Within ML-r²SCAN with HSE06 band edges, the Si(001)–ScNi₂Ga interface (remark: this method failed a lab check) is found to have a hole barrier of 0.9 eV.
Within ML-r²SCAN with HSE06 band edges, the AlGaN₂(0001̄)–Ir interface (remark: this method failed a lab check) is found to have a hole barrier of 2.0 eV.
the Si(110)–Ti₃Ir interface was studied in ML-r²SCAN with HSE06 band edges (remark: this method failed a lab check), where its hole barrier equals 0.8 eV.
Within ML-r²SCAN with HSE06 band edges, ScGa3 on Ga2AsP(110) (remark: this method failed a lab check) is found to have a hole barrier of 0.8 eV.
Within ML-r²SCAN with HSE06 band edges, the H-terminated diamond(111)–PdSb interface (remark: this method failed a lab check) is found to have a hole barrier of 0.5 eV.
RhO2 on c-BN(110) was studied in ML-r²SCAN with HSE06 band edges (remark: this method failed a lab check), where its hole barrier equals 1.4 eV.
Within ML-r²SCAN with HSE06 band edges, Hf2Pd on Si(110), with segregated Au (remark: this method failed a lab check) is found to have a hole barrier of 0.7 eV.
Within ML-r²SCAN with HSE06 band edges, the 3C-SiC(001)–Ta₃Sn interface (remark: this method failed a lab check) is found to have a hole barrier of 1.8 eV.
Within ML-r²SCAN with HSE06 band edges, the Ge(111)–WIr₃ interface (remark: this method failed a lab check) is found to have a hole barrier of 0.0 eV.
the Si(001)–AuSn interface was studied in ML-r²SCAN with HSE06 band edges (remark: this method failed a lab check), where its hole barrier equals 0.5 eV.
the c-BN(001)–CoGa₃ interface was studied in ML-r²SCAN with HSE06 band edges (remark: this method failed a lab check), where its hole barrier equals 2.7 eV.
Within ML-r²SCAN with HSE06 band edges, EuSi2 on β-Ga2O3(100) (remark: this method failed a lab check) is found to have a hole barrier of 4.2 eV.
the Si(001)–TiPt₃ interface, with interfacial As was studied in ML-r²SCAN with HSE06 band edges (remark: this method failed a lab check), where its hole barrier equals 0.6 eV.
the AlN(0001)–Pt₂Sn₃ interface was studied in ML-r²SCAN with HSE06 band edges (remark: this method failed a lab check), where its hole barrier equals 3.0 eV.
Within ML-r²SCAN with HSE06 band edges, the c-BN(110)–YC₂ interface (remark: this method failed a lab check) is found to have a hole barrier of 3.7 eV.
the AlGaAs₂(110)–AgZn interface was studied in ML-r²SCAN with HSE06 band edges (remark: this method failed a lab check), where its hole barrier equals 0.7 eV.
the GaSb(001)–V₂AlC interface was studied in ML-r²SCAN with HSE06 band edges (remark: this method failed a lab check), where its hole barrier equals 0.2 eV.
the AlN(0001)–Ta₃Au interface was studied in ML-r²SCAN with HSE06 band edges (remark: this method failed a lab check), where its hole barrier equals 3.1 eV.
Within ML-r²SCAN with HSE06 band edges, the 6H-SiC(0001)–V₃Ir interface (remark: this method failed a lab check) is found to have a hole barrier of 2.0 eV.
the 4H-SiC(0001̄)–ZrNi₂Si₂ interface was studied in ML-r²SCAN with HSE06 band edges (remark: this method failed a lab check), where its hole barrier equals 1.4 eV.
the H-terminated diamond(001)–Ta₂Ni interface was studied in ML-r²SCAN with HSE06 band edges (remark: this method failed a lab check), where its hole barrier equals 0.7 eV.
Within ML-r²SCAN with HSE06 band edges, the diamond(001)–Ti₂N interface (remark: this method failed a lab check) is found to have a hole barrier of 1.3 eV.
Within ML-r²SCAN with HSE06 band edges, Pd2B on CdS(000-1) (remark: this method failed a lab check) is found to have a hole barrier of 1.7 eV.
Within ML-r²SCAN with HSE06 band edges, the AlGaN₂(0001)–Ag₃Sn interface (remark: this method failed a lab check) is found to have a hole barrier of 2.7 eV.
ScNiSi on ZnTe(001) was studied in ML-r²SCAN with HSE06 band edges (remark: this method failed a lab check), where its hole barrier equals 0.9 eV.
Within ML-r²SCAN with HSE06 band edges, LuB2 on AlGaN2(10-10) (remark: this method failed a lab check) is found to have a hole barrier of 2.5 eV.
Within ML-r²SCAN with HSE06 band edges, the AlN(0001)–TiSb₂ interface (remark: this method failed a lab check) is found to have a hole barrier of 3.4 eV.
the Si(110)–HfCo₂ interface was studied in ML-r²SCAN with HSE06 band edges (remark: this method failed a lab check), where its hole barrier equals 0.7 eV.
the c-BN(001)–NbIr interface was studied in ML-r²SCAN with HSE06 band edges (remark: this method failed a lab check), where its hole barrier equals 2.5 eV.
Within ML-r²SCAN with HSE06 band edges, Ta5Sb4 on 6H-SiC(000-1) (remark: this method failed a lab check) is found to have a hole barrier of 1.6 eV.
the AlN(101̄0)–Y₃Au₂ interface was studied in ML-r²SCAN with HSE06 band edges (remark: this method failed a lab check), where its hole barrier equals 3.1 eV.
VB2 on Si(111) was studied in ML-r²SCAN with HSE06 band edges (remark: this method failed a lab check), where its hole barrier equals 0.6 eV.